Estimates for ideal, clean interfaces

surrogate r²SCAN+rVV10 run on copper germanide (100) [Pmmn] deposited on Na2HgO2 (110) [I4/mmm] (remark: this method failed a lab check: work of separation) finished: work of separation = 0.8 J/m²
surrogate r²SCAN+rVV10 run on Nb4N5 (100) [I4/m] deposited on Te2SO7 (010) [Pmn21] (remark: this method failed a lab check: work of separation) finished: work of separation = 1.1 J/m²
surrogate r²SCAN+rVV10 run on copper (001) bonded to orthorhombic perovskite-structured calcium zirconate (001) (remark: this method failed a lab check: a work of adhesion's change between two substrates) finished: work of separation = 1.1 J/m²
surrogate r²SCAN+rVV10 run on copper (100) [Fm-3m] deposited on Co2FeSi (110) [Fm-3m] finished: work of separation = 3.3 J/m²